- BaZrAs2PAuN2 (I-42d): ML-r²SCAN direction-averaged coefficient of linear thermal expansion (CLTE) at 300 K 8.5 ppm/°C
- TaCr2 on GaN(10-10): ML-r2SCAN with HSE06 band edges (remark: this method failed a lab check) Schottky barrier height for electrons 0.71 eV